These calculated values have been blurred a little, so none is exact.

Entry for substitutional Bi on Ge or Si sites at the Si0.5Ge0.5/Si(001) interface (1.69·10¹⁴ at./cm²) (remark: the alloy is an ordered stand-in): approximate r²SCAN relative energy ΔE (Si site, Si atomic layer 6, main interface site = 0) = about 0.0 eV.
Note on N in place of As or P at the interface of In0.5Al0.5As on InP(001) (1.43×10¹⁴ per cm²): energy at the P site in the second atomic layer of InP relative to the main interface site with approximate r²SCAN is 0.32 eV.
What does approximate HSE give for the energy at the P site in the second atomic layer of In0.5Ga0.5P relative to the main interface site of tellurium sitting on arsenic or phosphorus sites where the In0.5Ga0.5P layer meets the underlying GaAs(001) (1.56·10¹⁴ at./cm²)? about 0.00 eV.
The value we adopt for the approximate HSE relative energy (Al site in bulk-like In0.5Al0.5As vs. main interface site) of magnesium sitting on aluminum or indium sites where the In0.5Al0.5As layer meets the underlying InP(001) (1.43·10¹⁴ at./cm²) is -0.02 eV.
[approximate r²SCAN] The interstitial energy in the InP interior with respect to the main interface site for In0.5Al0.5As on InP(001) with Cl incorporated interstitially at the interface (1.43·10¹⁴ at./cm²) (remark: a nearly equal site gives another shift) is about 0.7 eV.
The predicted relative energy for P-site substitution in the fourth InP atomic layer (main interface site = 0) for antimony sitting on arsenic or phosphorus sites where the In0.5Al0.5As layer meets the underlying InP(001) (1.43·10¹⁴ at./cm²), using approximate r²SCAN, is 0.0 eV.
For the energy of an interstitial in bulk Si relative to the main interface site of interstitial Na at the Ge/Si(111) interface (1.95·10¹⁴ at./cm²), approximate HSE yields about 0.14 eV.
